Approximate values from a learned model for known or invented materials:

Ca2V2O7 (calcium pyrovanadate) [P21/c, monoclinic], (10-1)-oriented surface
functional: ML-DFT (r2SCAN)
filled surface-state position with respect to the VB maximum: 0.412 eV